Machine-learning estimates, not calculations

Pm-3m CsBr(110) on Cmcm Gd3NbO7(100) by surrogate r²SCAN+rVV10 → ideal work of separation 0.9 J/m^2
hexagonal Tc(10-11) grown on tetragonal CoSn₂(110) by surrogate r²SCAN+rVV10 → ideal work of separation 3.5 J/m^2
tetragonal CoPt(100) grown on cubic V₃Si(100) by surrogate r²SCAN+rVV10 → ideal work of separation 4.5 J/m^2
orthorhombic PtGe₂(010) grown on rhombohedral KHoS₂(10-14) by surrogate r²SCAN+rVV10 (remark: this method failed a lab check: work of separation) → ideal work of separation 0.8 J/m^2
tetragonal Ni₂B(101) grown on bcc Li(100) by surrogate r²SCAN+rVV10 → ideal work of separation 2.7 J/m^2
F-43m TiNiSn(110) on Fm-3m PbSe(100) by surrogate r²SCAN+rVV10 → ideal work of separation 1.6 J/m^2
hexagonal LaGa₂(0001) grown on β-BaB₂O₄(11-20) by surrogate r²SCAN+rVV10 (remark: this method failed a lab check: work of separation) → ideal work of separation 1.2 J/m^2
In(101) on YB2(10−11) (aluminium diboride structure) by surrogate r²SCAN+rVV10 (remark: this method has passed no lab check, and failed one on pairs that react) → ideal work of separation 1.9 J/m^2
trigonal Ti₃O(0001) grown on cubic RuAl(100) by surrogate r²SCAN+rVV10 → ideal work of separation 6.5 J/m^2
I4mm BaSrTi2O6(100) [perovskite (110)] on P-4m2 CdZnTe2(100) [zincblende (110)] by surrogate r²SCAN+rVV10 → ideal work of separation 0.7 J/m^2
cubic CsPbBr₃(110) grown on cubic SnF₃(110) by surrogate r²SCAN+rVV10 → ideal work of separation 0.4 J/m^2
β-W(100) grown on tetragonal ZnGeAs₂(100) by surrogate r²SCAN+rVV10 (remark: this method failed a lab check: work of separation) → ideal work of separation 3.2 J/m^2